Read every value below as a machine-learned estimate of what the stated method would give, not as a calculation or measurement. Some random noise has been added.

For HfGa2 (relaxed from COD 1522868) on germanium(001) with a single As atom replacing Ge at the interface (remark: an idealized interface), the surrogate r2SCAN best-site segregation energy (interface minus semiconductor interior) is -1.34 eV.
Note on N on a host lattice site at the boundary between silicon(001) and a film of titanium nitride (rock salt) (remark: an idealized interface): segregation energy (minimum dopant energy over interface sites minus its energy within the semiconductor) with surrogate r2SCAN is -2.7 eV.
Applied to Mn at an interstitial site at an interface site in the titanium dioxide/silicon(001) stack (remark: an idealized interface; a learned potential made the glass), surrogate r2SCAN gives the segregation energy per atom (most stable interface position minus a position inside the semiconductor) as about -0.20 eV.
We consider an interface between ytterbium (fcc) and silicon(110) containing one Te atom in place of a host Si atom (remark: an idealized interface), for which the surrogate r2SCAN interface segregation energy (lowest-energy interface site minus semiconductor bulk site) is -2.6 eV.
The surrogate r2SCAN data give the segregation energy (minimum dopant energy over interface sites minus its energy within the semiconductor) for an interstitial Co atom at an interface site in the alpha-FeSi2/SiGe(001) stack (remark: an idealized interface) as -2.4 eV.
Surrogate r2SCAN | Ni at an interstitial site at the interface of SiGe(001) with an overlayer of scandium monogermanide (CrB type) (remark: an idealized interface) | segregation energy (minimum dopant energy over interface sites minus its energy within the semiconductor) | -1.2 eV
Note that the surrogate r2SCAN segregation energy (final minus initial energy as the dopant leaves the semiconductor interior for the best interface site) for B on the Ge sublattice placed at the zinc (hcp)-on-germanium(001) interface (remark: an idealized interface) is about 0.0 eV.
The short answer is that the surrogate r2SCAN dopant segregation energy (best interface site relative to the semiconductor interior, negative if the interface is preferred) for N on a host lattice site at the silicon(001) face beneath a layer of Sc3Si5 (remark: an idealized interface) is -3.2 eV.
The value we adopt for the surrogate r2SCAN interfacial segregation energy of an interstitial Co atom at the interface between Ta5Sb4 and germanium(111) (remark: an idealized interface) is -1.8 eV.
Q: What is the surrogate r2SCAN segregation energy per atom (most stable interface position minus a position inside the semiconductor) for an extra Li atom between lattice sites at the buried interface of Hf0.7Ga0.3O1.85-covered SiGe3(001) (remark: an idealized interface; a learned potential made the glass)? A: -2.5 eV.
In the case of a single As atom replacing Si where CaAl2 meets silicon(111) (remark: an idealized interface), the segregation energy (negative when the best interface site is more stable than a site inside the semiconductor) from surrogate r2SCAN is about -1.14 eV.
Checked the surrogate r2SCAN segregation energy per dopant atom for B on a host lattice site where zirconium monogermanide meets silicon(001) (remark: an idealized interface) and got about -0.8 eV.
Method: surrogate r2SCAN; property: bulk-to-interface segregation energy; structure: the Nb interstitial at the boundary between SiGe(110) and a film of hafnium monosilicide (remark: an idealized interface); value: about -2.7 eV.
Going by surrogate r2SCAN, the dopant segregation energy (best interface site relative to the semiconductor interior, negative if the interface is preferred) for the N_Si substitutional defect at the junction of gallium oxide and Si3Ge(001) (remark: an idealized interface; a learned potential made the glass) should be -0.86 eV.
